Within ML-r2SCAN with hybrid band edges, amorphous Hf0.6La0.4O1.8 on InAs (remark: a learned potential made the glass; this method failed a lab check) is found to have a ΔE_c (barrier for electrons) of 3.43 eV. AlGaAs2 with a Si2Ta2O9 overlayer was studied in ML-r2SCAN with hybrid band edges (remark: a learned potential made the glass; this method failed a lab check), where its ΔE_c (barrier for electrons) equals 0.75 eV. InGaAs2 with an Al0.9Zn0.1O1.45 overlayer was studied in ML-r2SCAN with hybrid band edges (remark: a learned potential made the glass; this method failed a lab check), where its ΔE_c (barrier for electrons) equals 2.73 eV. amorphous SiO2 on monolayer MoTe2 was studied in ML-r2SCAN with hybrid band edges (remark: a learned potential made the glass; this method failed a lab check), where its ΔE_c (barrier for electrons) equals 2.51 eV. amorphous Zr0.8Al0.2O1.9 on InAs was studied in ML-r2SCAN with hybrid band edges (remark: a learned potential made the glass; this method failed a lab check), where its ΔE_c (barrier for electrons) equals 3.04 eV. Within ML-r2SCAN with hybrid band edges, gallium arsenide with a praseodymium(III) oxide overlayer (remark: a learned potential made the glass; this method failed a lab check; 4f levels left out) is found to have a ΔE_c (barrier for electrons) of 1.71 eV. gallium nitride with an Al2Sn2O7 overlayer was studied in ML-r2SCAN with hybrid band edges (remark: a learned potential made the glass; this method failed a lab check), where its ΔE_c (barrier for electrons) equals -0.14 eV. ML tungsten diselenide with a Sc0.6Ta0.4O1.9 overlayer was studied in ML-r2SCAN with hybrid band edges (remark: a learned potential made the glass; this method failed a lab check), where its ΔE_c (barrier for electrons) equals 1.13 eV. Within ML-r2SCAN with hybrid band edges, SiGe with a Sc0.8Er0.2O1.5 overlayer (remark: a learned potential made the glass; this method failed a lab check; 4f levels left out) is found to have a ΔE_c (barrier for electrons) of 2.09 eV. gallium nitride with a P0.8Mg0.2O2.2 overlayer was studied in ML-r2SCAN with hybrid band edges (remark: a learned potential made the glass; this method failed a lab check), where its ΔE_c (barrier for electrons) equals 4.68 eV. Within ML-r2SCAN with hybrid band edges, amorphous Lu0.6Sr0.4O0.79N0.34 on InAs (remark: a learned potential made the glass; this method failed a lab check) is found to have a ΔE_c (barrier for electrons) of 2.26 eV. silicon with an Al0.6Ta0.4O1.9 overlayer was studied in ML-r2SCAN with hybrid band edges (remark: a learned potential made the glass; this method failed a lab check), where its ΔE_c (barrier for electrons) equals 1.02 eV. Ga2AsSb with a Dy0.5Pr0.5O1.71Sr0.19 overlayer was studied in ML-r2SCAN with hybrid band edges (remark: a learned potential made the glass; this method failed a lab check; 4f levels left out), where its ΔE_c (barrier for electrons) equals 2.21 eV. Within ML-r2SCAN with hybrid band edges, amorphous Ca2Lu2O5 on GaN (remark: a learned potential made the glass; this method failed a lab check) is found to have a ΔE_c (barrier for electrons) of 1.25 eV. InGaAs2 with an AlGaO3 overlayer was studied in ML-r2SCAN with hybrid band edges (remark: a learned potential made the glass; this method failed a lab check), where its ΔE_c (barrier for electrons) equals 1.65 eV. Within ML-r2SCAN with hybrid band edges, indium antimonide with a ZrN0.26O0.61 overlayer (remark: a learned potential made the glass; this method failed a lab check) is found to have a ΔE_c (barrier for electrons) of 2.02 eV.